Estimates, from a fitted model

For each compound: ML-estimated total thermal conductivity [W/(m K)]; ML-estimated polycrystalline bulk modulus [gigapascals]; ML-estimated volume per atom [Å³]; ML-estimated Debye temperature [K]
Gd2.63S6Sc1.37 1.34 80 21.4 310
CsAgTe (Pnma) 0.53 20 37.2 130
In3SbAs2 8.3 55 29.9 230
W3Si3SO14 3.13 43 14.35 360
TlGaI3Br3 0.467 12 37.7 110
K2CrH2Cl5O 0.77 19 21.0 220
TlBi0.04Sb0.96Te2 0.85 33 32.8 160
cadmium mercury telluride Cd0.6Hg0.4Te 1.03 40 33.7 150